# Surrogate-model predictions for real and hypothetical materials (not simulated directly)

- MgZrO3 (space group R-3), Mg migration by the interstitial mechanism, charge: 2, path: the easiest: ML-r2SCAN on a learned potential's paths migration energy 2.24 eV
- YRhSe (space group Cmcm), migration of the Y vacancy, path: the easiest: ML-r2SCAN on a learned potential's paths migration energy 1.66 eV
- LiSrCuO2 (space group P-1), migration of the Li vacancy, ion charge: 2, path: the easiest: ML-r2SCAN on a learned potential's paths migration energy 0.84 eV
- SrCaZnAsP (space group Cmc21), Ca hopping between interstitial positions, ion charge: 3, path: the easiest: ML-r2SCAN on a learned potential's paths migration energy 0.71 eV
- Ra8ZrMo7O24 (space group Pnn2), migration of the O vacancy, ion charge: -2, path: the easiest: ML-HSE06 on a learned potential's paths migration energy 1.17 eV
- Na2NiVF7 (space group Imma), F hopping between interstitial positions, ion charge: -1, path: the easiest: ML-r2SCAN+U on a learned potential's paths migration energy 0.17 eV
- MgZrAs2Se6 (space group P21/c), Se hopping between interstitial positions, path: the easiest: ML-HSE06 on a learned potential's paths migration energy 0.55 eV
- Ag2CuP2O7 (space group C2/c), migration of the P vacancy, ion charge: 3, path: the easiest: ML-HSE06 on a learned potential's paths migration energy 1.66 eV
- AlTaO4 (space group P2/c), O migration by the vacancy mechanism, charge: -2, path: the easiest: ML-r2SCAN on a learned potential's paths migration energy 1.46 eV
- Mg2Sc2O5 (space group P2/m), Mg hopping between interstitial positions, ion charge: 3, path: the easiest: ML-r2SCAN on a learned potential's paths migration energy 1.25 eV
- Hf3Ga (space group Pm-3n), Hf migration by the vacancy mechanism, path: the easiest: ML-r2SCAN on a learned potential's paths migration energy 0.62 eV
- Ba2FePtZn6 (space group Fm-3m), migration of the Ba vacancy, path: the easiest: ML-r2SCAN on a learned potential's paths migration energy 1.06 eV
- Mo3Al8 (space group C2/m), migration of the Al vacancy, path: the easiest: ML-r2SCAN on a learned potential's paths migration energy 0.73 eV
- Cu2P2O7 (space group Fdd2), migration of the Cu vacancy, ion charge: 2, path: the easiest: ML-r2SCAN on a learned potential's paths migration energy 1.24 eV
- Mo5N6 (space group P63/mcm), migration of the N vacancy, path: the easiest: ML-r2SCAN on a learned potential's paths migration energy 3.19 eV
- SBiAs (space group P63/mmc), As migration by the interstitial mechanism, path: the easiest: ML-r2SCAN on a learned potential's paths migration energy 0.43 eV
- GaBO3 (space group R-3c), migration of the Ga vacancy, ion charge: 3, path: the easiest: ML-r2SCAN+U on a learned potential's paths migration energy 2.39 eV
- PbS2 (space group R3m), S migration by the interstitial mechanism, path: the easiest: ML-r2SCAN+rVV10 on a learned potential's paths migration energy 0.54 eV
- NbGa3B2 (space group C2), B migration by the vacancy mechanism, path: the easiest: ML-r2SCAN on a learned potential's paths migration energy 1.92 eV
- MgZn7Pt4O16 (space group P1), Zn migration by the interstitial mechanism, charge: 2, path: the easiest: ML-HSE06 on a learned potential's paths migration energy 0.45 eV
- NbK2 (space group P63/mmc), migration of the K vacancy, ion charge: -2, path: the easiest: ML-r2SCAN+rVV10 on a learned potential's paths migration energy 0.26 eV
- CdGa2Ag2HgS6 (space group P21/c), S migration by the interstitial mechanism, path: the easiest: ML-HSE06 on a learned potential's paths migration energy 0.63 eV
- ZnHfN2 (space group Pna21), Zn migration by the interstitial mechanism, charge: 2, path: the easiest: ML-HSE06 on a learned potential's paths migration energy 0.36 eV
- BaPd4Ge12 (space group Im-3), Ge hopping between interstitial positions, path: the easiest: ML-r2SCAN on a learned potential's paths migration energy 0.38 eV
- TbNiZn11 (space group C2/m), migration of the Tb vacancy, path: the easiest: ML-r2SCAN on a learned potential's paths migration energy 2.85 eV
- Tm2S3 (space group Ia-3), Tm migration by the vacancy mechanism, charge: 2, path: the easiest: ML-HSE06 on a learned potential's paths migration energy 1.49 eV
- CeTh7O16 (space group Fm-3m), O migration by the interstitial mechanism, charge: -2, path: the easiest: ML-r2SCAN on a learned potential's paths migration energy 1.38 eV
- K2Cu3O2I (space group R-3m), K hopping between interstitial positions, ion charge: 2, path: the easiest: ML-HSE06 on a learned potential's paths migration energy 0.34 eV
- Zn2SnO4 (space group P4322), migration of the Zn vacancy, ion charge: 2, path: the easiest: ML-r2SCAN on a learned potential's paths migration energy 0.32 eV
- Ca2Al4Ru3Au17 (space group C2/m), Au hopping between interstitial positions, path: the easiest: ML-r2SCAN on a learned potential's paths migration energy 0.36 eV
- LaRh2Sc2B (space group P4/mmm), Rh hopping between interstitial positions, path: the easiest: ML-r2SCAN on a learned potential's paths migration energy 0.79 eV
- SmVO4 (space group I41/amd), O migration by the vacancy mechanism, charge: -2, path: the easiest: ML-HSE06 on a learned potential's paths migration energy 0.79 eV